Estimated by a model fitted to DFT

ZnAl2S4 (110)/SiO2 (100) (I-42d) | surrogate r2SCAN+rVV10 | work of separation: 2.02 J/m2
Sn (110)/tetragonal ZrO2 (101) | surrogate r2SCAN+rVV10 (remark: this method failed a lab check: work of separation) | work of separation: 0.55 J/m2
TbTe (100)/Cd (0001) | surrogate r2SCAN+rVV10 | work of separation: 0.78 J/m2
Cu3Au(111) on Si-ended V3Si(111) (A15 structure) | surrogate r2SCAN+rVV10 (remark: this method has passed no lab check, and failed one on pairs that react) | work of separation: 3.25 J/m2